Task: estimate the ML-r²SCAN result for orthorhombic AlRu2Au6 [Immm].
Answer: lowest plasma frequency ωp 3.25 eV

Task: estimate the ML-r²SCAN result for MnCuSb2 [P-3m1].
Answer: lowest plasma frequency ωp 4.45 eV

Q: What does ML-r²SCAN give for trigonal Nb4Eu5O15 [P-3m1]?
A: The lowest plasma frequency ωp is 0.28 eV.

Q: What does ML-r²SCAN give for Zr2Mn3Au [P63/mmc]?
A: The lowest plasma frequency ωp is 1.80 eV.

Q: What does ML-r²SCAN give for monoclinic NbZn2BPt6 [C2/m]?
A: The lowest plasma frequency ωp is 3.12 eV.

Q: What does ML-r²SCAN give for Sr8Rh2Al [C2/m]?
A: The lowest plasma frequency ωp is 1.73 eV.

Q: What does ML-r²SCAN give for tetragonal Al2PdNi5 [P4/mmm]?
A: The lowest plasma frequency ωp is 3.90 eV.

Task: estimate the ML-r2SCAN+U result for Mg3AgFe2Po8 [Pmm2].
Answer: lowest plasma frequency ωp 0.47 eV

Q: What does ML-r²SCAN give for tetragonal Pt12TaAs3 [P4/mmm]?
A: The lowest plasma frequency ωp is 2.33 eV.

Task: estimate the ML-r²SCAN result for monoclinic Ga2Zn2Mn3 [C2/m].
Answer: lowest plasma frequency ωp 2.77 eV

Q: What does ML-r2SCAN+rVV10 give for YCu2Si2 [Cmc21]?
A: The lowest plasma frequency ωp is 3.93 eV.

Q: What does ML-r²SCAN give for orthorhombic BiNiTa [Pnma]?
A: The lowest plasma frequency ωp is 1.43 eV.

Task: estimate the ML-r²SCAN result for Mn9Fe4Mo3Rh8 [P63/mmc].
Answer: lowest plasma frequency ωp 1.63 eV

Q: What does ML-r²SCAN give for tetragonal PdAg [I41/amd]?
A: The lowest plasma frequency ωp is 5.52 eV.

Task: estimate the ML-r²SCAN result for triclinic Mn8MoSr3 [P1].
Answer: lowest plasma frequency ωp 0.70 eV

Q: What does ML-r²SCAN give for monoclinic AgPd8Ca3 [C2]?
A: The lowest plasma frequency ωp is 3.03 eV.